Estimated by a model fitted to DFT

monoclinic gallia, N-on-O substitution adjacent to an O self-interstitial; surrogate HSE (remark: shallow levels aren't counted); transition level above valence band (+3/+2): 1.23 eV